Estimates, from a fitted model

Columns: ML-estimated lattice thermal conductivity [W/(m K)]; ML-estimated average atomic volume [Å³ per atom]; ML-estimated Debye temperature Θ_D [K]; ML-estimated total thermal conductivity [W/(m K)]
Yb0.0564Ti0.8836Fe4Sb12.07 is 1.40, 21, 304, 1.61
Ta$_{6}$O$_{5}$ is 17.1, 12.1, 385, 13.3
Pb$_{2}$Mn is 1.29, 24, 150, 8.3
Ca0.98OsNi3As12.08 is 3.31, 17.9, 334, 3.00
Tb$_{2}$DySb$_{2}$ is 3.85, 28, 223, 9.3
Ta$_{0.81}$Co$_{0.92}$Pt$_{0.08}$Sb (F$\bar{4}$3m, No. 216) is 2.51, 17.6, 307, 3.02
Rb$_{2}$HgPbS$_{4}$ is 0.64, 29, 150, 0.67
TaCoPb is 6.7, 18.1, 286, 6.4
ErAlPt is 4.75, 19.0, 231, 17.2
LuAgAs$_{2}$ is 2.49, 19.7, 239, 15.7
BBiCuS4 is 1.57, 20, 227, 0.98
EuAgSn is 1.71, 26, 215, 1.94
ordered MgSe$_{0.2}$S$_{0.8}$ is 5.9, 18.3, 484, 3.68
CeRhGe$_{2.25}$Si$_{0.75}$ (I4mm, No. 107) is 4.42, 18.8, 304, 14.4
Ti$_{0.867}$Fe$_{0.8778}$SbMo$_{0.5852}$ is 4.97, 16.9, 334, 7.2
LaBi0.23TeAs0.77 is 1.91, 29, 227, 1.18